Output of a DFT surrogate for possibly hypothetical materials (not first-principles results).

Task: estimate the ML-r2SCAN+rVV10 result for amorphous Zr–Te–Se (8 at.% Zr, 84 at.% Te and 8 at.% Se) (remark: a learned potential made the glass).
Answer: dens. 5.56 g/cm3

Q: What does ML-r²SCAN give for amorphous Fe–B–C (79 at.% Fe, 12 at.% B and 9 at.% C) (remark: a learned potential made the glass)?
A: The dens. is 7.34 g/cm3.

Q: What does ML-r2SCAN+rVV10 give for amorphous In₀.₄₆Zn₀.₄₂Ga₀.₀₉Si₀.₀₃Ox (remark: a learned potential made the glass)?
A: The dens. is 6.15 g/cm3.

Task: estimate the ML-r2SCAN+rVV10 result for amorphous Ge–Te–Se (23 at.% Ge, 33 at.% Te and 44 at.% Se) (remark: a learned potential made the glass).
Answer: dens. 4.72 g/cm3

Task: estimate the ML-r²SCAN result for amorphous Si64B22Ti14 (remark: a learned potential made the glass).
Answer: dens. 4.04 g/cm3

Q: What does ML-r2SCAN+rVV10 give for amorphous AlHfSiOx (Al:Hf:Si = 87:7:6) (remark: a learned potential made the glass)?
A: The dens. is 3.72 g/cm3.

Task: estimate the ML-r2SCAN+rVV10 result for amorphous In65Ge25Zn10 oxide (remark: a learned potential made the glass).
Answer: dens. 6.20 g/cm3

Q: What does ML-r2SCAN+rVV10 give for amorphous La73Pt27 oxide (remark: a learned potential made the glass)?
A: The dens. is 6.80 g/cm3.

Task: estimate the ML-r2SCAN+rVV10 result for amorphous Y54Si41Al5 oxynitride with 35% N (remark: a learned potential made the glass).
Answer: dens. 4.25 g/cm3

Q: What does ML-r²SCAN give for amorphous Ti67P33 (remark: a learned potential made the glass)?
A: The dens. is 4.62 g/cm3.

Task: estimate the ML-r2SCAN+rVV10 result for amorphous Se66Al34 oxide (remark: a learned potential made the glass).
Answer: dens. 3.75 g/cm3

Q: What does ML-r2SCAN+rVV10 give for amorphous Si-Ca-O-N (cation ratio Si:Ca = 83:17, N/(N+O) = 0.17) (remark: a learned potential made the glass)?
A: The dens. is 2.56 g/cm3.

Q: What does ML-r2SCAN+rVV10 give for amorphous SiSnZnOx (Si:Sn:Zn = 82:13:5) (remark: a learned potential made the glass)?
A: The dens. is 2.81 g/cm3.

Q: What does ML-r2SCAN+rVV10 give for amorphous Y42Ni31La27 oxide (remark: a learned potential made the glass)?
A: The dens. is 5.66 g/cm3.

Task: estimate the ML-r2SCAN+rVV10 result for amorphous P₀.₄Si₀.₃₆Ti₀.₂₄Ox (remark: a learned potential made the glass).
Answer: dens. 2.65 g/cm3

Q: What does ML-r2SCAN+rVV10 give for amorphous Sn₀.₄₈Mg₀.₃₁Si₀.₂₁Ox (remark: a learned potential made the glass)?
A: The dens. is 4.87 g/cm3.